Compound & Space group & Case & Theory & Remark & Result \\
\hline
LiYCdSeS2 & C2/m & - & ML-HSE & - & estimated bandgap energy 2.9 eV \\
Dy2Pd2Co & P4/mbm & - & ML-r²SCAN & - & resistivity ρ at 300 K 39 μΩ-cm \\
Te2Se & P63mc & N on Se's site & ML-r2SCAN+rVV10 with HSE06 band edges & further charges may be stable & trap level Et − Ev (0/-) 0.1 eV \\
stack of two W3Se4 monolayers & - & - & ML-r2SCAN+rVV10 & this method failed a lab check & interfacial work of separation 0.37 J/m² \\
Pm-3m SrMg(111) on P2/c ScTaO4(010) & - & - & ML-r2SCAN+rVV10 & this method failed a lab check & separation work 1.2 J/m² \\
Cu2CdSiSe4 & Pmn2_1 & Rh dopant on a Cu site, in the growth limit that most favours this defect & ML-r2SCAN with HSE06 band edges & further charges may be stable & defect formation energy E^f for a mid-gap Fermi level 2.1 eV \\
Pb2NiWO6 (lead nickel tungstate) & Fm-3m & - & ML-r2SCAN+U & without LO-TO splitting & ω_max(Γ) 840 1/cm \\
Y3C2 & R-3c & - & ML-r²SCAN & - & incompressibility 84 GPa \\
(21-30)-oriented Sr2Ti6Ga3Si4Ge surface & P6_3mc & - & ML-r²SCAN & - & surface energy σ 1.5 J/m² \\
amorphous Si81Al10Ti9 oxide & - & - & ML-r2SCAN+rVV10 & a learned potential made the glass & E_form -3.0 eV atom⁻¹ \\
In0.8125Al0.125Ga0.0625As/In0.875Al0.125P on InP(001) & - & - & ML-HSE06+SOC & this method failed a lab check & CBO (In0.875Al0.125P relative to In0.8125Al0.125Ga0.0625As) 0.5 eV \\
(011)-oriented Mg2ZnP2 surface & Ibca & - & ML-r²SCAN & - & surface energy σ 0.7 J/m² \\